Zn7Cu15Sn9O31 (P-4m2), neutral point defect Va_O, O-rich
functional: ML-r2SCAN
formation energy: 2.59 eV

TiCo2Si2 (I4/mmm)
functional: ML-r2SCAN
remark: without LO-TO splitting
highest zone-center phonon: 520 cm⁻¹